# Predictions of a model fitted to DFT for possibly hypothetical materials (not first-principles results)

[ML-r²SCAN] Lu2HfTi3Ga3N3 (Cm): interband ε2 (5 eV) = 8.7
[ML-r²SCAN] Cu2Ga2Pt2Zn (C2/m): interband ε2 (5 eV) = 7.90
[ML-r²SCAN] HfTi2Mo (P4/mmm): interband ε2 (5 eV) = 10.9
[ML-r²SCAN] Al6Ga2Zr (C2/m): interband ε2 (5 eV) = 5.51
[ML-r²SCAN] MgPt3Sn (C2/c): interband ε2 (5 eV) = 7.01
[ML-r²SCAN] CHf2Pd (Cmcm): interband ε2 (5 eV) = 9.3
[ML-r²SCAN] Ir4La3Zn7 (C2/m): interband ε2 (5 eV) = 6.61
[ML-r²SCAN] Al3La2NiSi4 (P-4m2): interband ε2 (5 eV) = 9.2
[ML-r²SCAN] Mn2Rh3Zn (Cmmm): interband ε2 (5 eV) = 7.47
[ML-r²SCAN] Au5InPd6 (P2/m): interband ε2 (5 eV) = 5.17
[ML-r²SCAN] AuBaIn2Ir (P4/mmm): interband ε2 (5 eV) = 6.89
[ML-r2SCAN+rVV10] Pt3Te14Y15Zn (P4/nbm): interband ε2 (5 eV) = 9.6